Q: What does ML-DFT-r2SCAN give for tetragonal Ac3In10Ga5Co2Ni (space group P4/mmm)?
A: The modulus of elasticity in tension is 93 GPa.

Q: What does ML-DFT-r2SCAN give for tetragonal YCoRh2Mg (space group P4/mmm)?
A: The ε_2 at 1 eV excluding the intraband (Drude) term is 29.0.

Task: estimate the ML-DFT-r2SCAN result for tetragonal Mg3Rh2Pt (space group P4/mmm).
Answer: real part ε_1 of the complex permittivity for 633 nm light -9.9

Task: estimate the ML-DFT-r2SCAN result for Y5Rh4Cu (space group P4/mmm).
Answer: ε_2 at 1.5 eV excluding the intraband (Drude) term 14.4